Compound	Method	Remark	Formation energy [eV per atom]
a-Si0.8Mg0.2O1.31N0.33	ML-r2SCAN	a learned potential made the glass	-2.48
a-Sc0.46Al0.26Si0.24Mg0.04O1.07N0.36	ML-r2SCAN	a learned potential made the glass	-2.80
a-SiO2-Al2O3-Ta2O5 (molar ratio 63:26.7:10.3)	ML-r2SCAN	a learned potential made the glass	-2.97
a-SiO2-Al2O3-MgO-SrO (molar ratio 66.7:11.1:16.7:5.6)	ML-r2SCAN	a learned potential made the glass	-2.99
a-Si0.89Al0.11O1.34N0.4	ML-r2SCAN	a learned potential made the glass	-2.41
amorphous Si58Ti33Y9 oxide	ML-r2SCAN	a learned potential made the glass	-3.03
a-As43Te38Si11Ge8	ML-r2SCAN+D3	a learned potential made the glass	0.08
a-Si-Ta-O-N (cation ratio Si:Ta = 85:15, N/(N+O) = 0.05)	ML-r2SCAN	a learned potential made the glass	-2.79
a-P0.89Al0.11O1.74N0.43	ML-r2SCAN	a learned potential made the glass	-2.24
a-Ta0.37Si0.33Mg0.17Al0.13O0.97N0.65	ML-r2SCAN	a learned potential made the glass	-2.13
a-S28Se24As20Ge14Si14	ML-r2SCAN+D3	a learned potential made the glass	-0.26
a-Te68As24Sb8	ML-r2SCAN+D3	a learned potential made the glass	0.10
a-SiO2-Y2O3-Al2O3 (molar ratio 74.2:15.1:10.7)	ML-r2SCAN	a learned potential made the glass	-3.16
amorphous Th41La26Sc24Si9 oxide	ML-r2SCAN	a learned potential made the glass	-3.36
amorphous Ge9Sb12Se79	ML-r2SCAN+D3	a learned potential made the glass	-0.05
a-Te34Ge33S23Si10	ML-r2SCAN+D3	a learned potential made the glass	-0.12